ML-r2SCAN+rVV10 predicts that La30.3Hf8.1O61.6 glass (remark: a learned potential made the glass) has a formation energy of -3.72 eV/atom.
ML-r2SCAN+rVV10 predicts that amorphous In82Si11Zn7 oxide (remark: a learned potential made the glass) has a formation energy of -1.92 eV/atom.
ML-r2SCAN+rVV10 predicts that Al28.3Mg8.9Nb3.2O59.5 glass (remark: a learned potential made the glass) has a formation energy of -3.14 eV/atom.
ML-r2SCAN+rVV10 gives amorphous Zn80Sb20 oxide (remark: a learned potential made the glass) a formation energy of -1.59 eV/atom.